C20H14MnO10 (P-1, No. 2) / ML-r2SCAN+rVV10 shifted to the HSE06 gap / long-wavelength Δn 0.43
Ag2In2SiS6 (Cc, No. 9), at 300 K / ML-r2SCAN / median lifetime of heat-carrying phonons 19.8 ps